Surrogate-model predictions

crystal	theory	remark	work of separation [J/m²]
Mo<sub>2</sub>C(110) (ζ-Fe2N type) with a Co(0001) overlayer	ML-r2SCAN+rVV10	this method has passed no lab check, and failed one on pairs that react	3.9
rhombohedral Sb<sub>2</sub>Te<sub>3</sub>(0001) covered by orthorhombic Ni<sub>2</sub>Ge(001)	ML-r2SCAN+rVV10	this method failed a lab check: work of separation	1.48